| crystal | symmetry | system | theory | defect formation energy [eV] |
|---|---|---|---|---|
| ZrSb₂ | I4/mcm, #140 | neutral Sb monovacancy, Sb-rich regime | ML-DFT-r2SCAN | 1.92 |
| Ti₄WN₅ | I4/m, #87 | neutral N monovacancy, N-rich regime | ML-DFT-r2SCAN | 1.44 |
| Mg | Fm3̄m, #225 | neutral Mg vacancy, Mg-rich regime | ML-DFT-r2SCAN | 0.86 |
| Ca2In3CuAs4 | P-3m1 | neutral Ca vacancy, Ca-rich | ML-DFT-r2SCAN | 3.15 |
| Ta₂NiTe₅ | Cmcm, #63 | neutral Ni monovacancy, Ni-rich regime | ML-r²SCAN+rVV10 | 1.08 |
| Sb3ScS2 | Immm | neutral S vacancy, S-rich | ML-DFT-r2SCAN | 2.37 |
| Co20Al3B6 | Fm-3m | neutral B vacancy, B-rich | ML-DFT-r2SCAN | 1.64 |
| Mn₂ZnCdS₄ | Cm, #8 | neutral Zn monovacancy, Zn-rich regime | ML-DFT-r2SCAN | 3.88 |